Estimates, from a fitted model

# ML-estimated band-gap energy [eV]; ML-estimated Young's modulus [GPa]; ML-estimated incompressibility [GPa]
Ba₀.₀₀₈Pb₀.₃₉₂Ca₀.₃Sr₀.₃MoO₄ 3.51, 80, 73
NaSm(AsS3)2 2.04, 42, 33.9
Tl₂In₃CuS₆ 1.75, 44, 36.6
Sn₂ScSbO₆ 2.61, 100, 82
orthorhombic BaSe₂CoO₆ (Pnma, No. 62) 3.49, 59, 44.4
monoclinic Cr₂V₄Pb₃O₁₆ (P2₁/c, No. 14) 1.75, 90, 66
cubic Mg₃AsSb (Pm-3m, No. 221) 0.82, 63, 46.6
ZrGe₂O₆ 5.19, 300, 223
PrRuO₃ 0.33, 170, 176
cubic K₂PdI₆ (Fm-3m, No. 225) 1.07, 14, 14.7
BiS₀.₆₇Se₀.₃₃I 1.38, 30, 23.6
Cs3Ag3As2 1.58, 22, 18.9
MoS1.69Se0.31 (P63/mmc) 1.82, 90, 54
orthorhombic NaEu(SeO₃)₂ (Pnma, No. 62) 2.86, 65, 50
ordered CsIn₀.₅Ga₀.₅Se₂ 2.68, 24, 18.2
AgSn₀.₉Sb₀.₁Se₂ 0.81, 42, 51
CsB₃(ClO₂)₂ 7.18, 28, 18.6
La₃P₂BrO 1.44, 72, 57
LiCdPS4 3.31, 40, 32.8
Sr₀.₂₅Pb₀.₇₅Se 0.84, 66, 49.9
Ti₆Tl₅CuSe₂₇ 0.77, 35, 28.5
Mg₂In₂S₄.₅Te₀.₅ 2.74, 55, 49.6
GePSe 1.82, 44, 24.1
Li₀.₁₂Na₀.₈₈AsSe₂ 1.72, 28, 21.5